ML-HSE06 with spin–orbit coupling gives the AlGaN (Al fraction 0.5)–In0.0625Al0.1875Ga0.75N heterointerface, strained to Mg0.0625Zn0.9375O (0001) an estimated energy gap of In0.0625Al0.1875Ga0.75N of 3.20 eV.

ML-HSE06 with spin–orbit coupling gives Hg0.0625Cd0.9375S/Al0.6875Ga0.3125As0.625Sb0.375 on In0.5Al0.5P(001) an estimated energy gap of Al0.6875Ga0.3125As0.625Sb0.375 of 1.32 eV.

ML-HSE06 with spin–orbit coupling gives the AlGaSb (Al fraction 0.8125)–In0.3125Al0.5Ga0.1875As heterointerface, strained to InAs (001) an estimated energy gap of In0.3125Al0.5Ga0.1875As of 0.84 eV.

ML-HSE06 with spin–orbit coupling gives the InGaN (In fraction 0.3125)–InGaN (In fraction 0.125) heterointerface, strained to GaN (0001) an estimated energy gap of In0.125Ga0.875N of 2.68 eV.

ML-HSE06 with spin–orbit coupling gives the Ge–AlP heterointerface, strained to Ge (110) an estimated energy gap of AlP of 2.01 eV.

ML-HSE06 with spin–orbit coupling gives the Si0.75Ge0.125Sn0.125–SiGe (Ge fraction 0.46875) heterointerface, strained to Si0.78125Ge0.21875 (001) an estimated energy gap of Si0.53125Ge0.46875 of 0.91 eV.

ML-HSE06 with spin–orbit coupling gives the GaPSb (Sb fraction 0.0625)–AlGaAs (Al fraction 0.625) heterointerface, strained to AlP (001) an estimated energy gap of Al0.625Ga0.375As of 1.57 eV.

ML-HSE06 with spin–orbit coupling predicts that Al0.9375Ga0.0625Sb/AlAs0.1875Sb0.8125 on GaSb(001) has an estimated energy gap of AlAs0.1875Sb0.8125 of 1.45 eV.

ML-HSE06 with spin–orbit coupling gives the AlGaN (Al fraction 0.5625)–MgZnO (Mg fraction 0.375) heterointerface, strained to GaN (10−10) an estimated energy gap of Mg0.375Zn0.625O of 3.52 eV.

ML-HSE06 with spin–orbit coupling predicts that the Si–Si0.3125Ge0.65625Sn0.03125 heterointerface, strained to GaAs (001) has an estimated energy gap of Si0.3125Ge0.65625Sn0.03125 of 0.86 eV.

ML-HSE06 with spin–orbit coupling predicts that the InGaAs (In fraction 0.4375)–InAsP (P fraction 0.375) heterointerface, strained to InP (110) has an estimated energy gap of InAs0.625P0.375 of 0.72 eV.

ML-HSE06 with spin–orbit coupling gives In0.125Ga0.875Sb/Cd0.8125Mg0.1875Se on GaSb(001) an estimated energy gap of Cd0.8125Mg0.1875Se of 1.71 eV.